| compound | space group | functional | volume-normalised absorption cross-section of a small spherical particle in water over 400–700 nm [μm²/μm³] |
|---|---|---|---|
| barium indium germanide Ba8InGe2 | C2/m, No. 12 | ML-r2SCAN | 21.1 |
| V2MnCoRh2Al2 | P-4m2, No. 115 | ML-r2SCAN | 9.4 |
| Ba5Sr7Sb2Pd9Pt | P4/mmm | ML-r2SCAN | 20.2 |
| lanthanum magnesium arsenide La2MgAs | R-3m, No. 166 | ML-r2SCAN+rVV10 | 20.7 |